Approximate values from a learned model for possibly hypothetical materials (not simulated directly)

Within ML-r²SCAN, tetragonal K2SrGeS4 [I-42m] is found to have a highest zone-centre LO frequency of 397 cm-1.